Surrogate-model predictions

Q: What does ML-estimated HSE06 give for B at an Al site next to a Ga atom occupying an Al site in alpha-Al2O3 (R-3c) (remark: shallow levels aren't counted)?
A: The +2/+1 level relative to the VBM is 0.29 eV.

Task: estimate the ML-estimated HSE06 result for B occupying one Hf site with the H_i defect as its nearest neighbour in monoclinic HfO2 (P21/c) (remark: shallow levels aren't counted).
Answer: (+2/+1) level measured from the valence band maximum 0.44 eV

Task: estimate the ML-HSE06 result for Cu on the Zr site next to a S atom occupying an O site in monoclinic ZrO2 (remark: shallow levels aren't counted).
Answer: +3/+1 ionization level above the VBM 1.88 eV

Q: What does ML-predicted HSE06 give for an extra, interstitial N atom beside a C atom at an interstitial site in diamond (remark: shallow levels aren't counted)?
A: The (0/-1) level measured from the valence band maximum is 3.65 eV.